Properties predicted by machine learning for known or invented materials (not simulated directly):

[ML-r²SCAN] Pd₃Pt (101̄1) surface in P6̄m2, #187: WF = 5.05 eV
[ML-r²SCAN] Hf₃MgRh₄ (112̄6) surface in R3̄m, #166: WF = 3.78 eV
[ML-PBEsol] Ag₇Yb₂ (010) surface in Cmcm, #63: WF = 3.86 eV
[ML-r2SCAN+rVV10] Bi₂Ca₄N (112) surface in I4/mmm, #139: WF = 3.36 eV
[ML-r²SCAN] Nb₈Sn (21̄1̄3) surface in R3̄, #148: WF = 4.35 eV
[ML-r²SCAN] Pt₂SrZn₂ (301) surface in Pnma, #62: WF = 3.58 eV
[ML-r²SCAN] Au₂B₂LuPt₆Sc (0001) surface in P6/mmm, #191: WF = 4.87 eV
[ML-r²SCAN] Ga₂NTi₆ (0001) surface in P3̄m1, #164: WF = 4.34 eV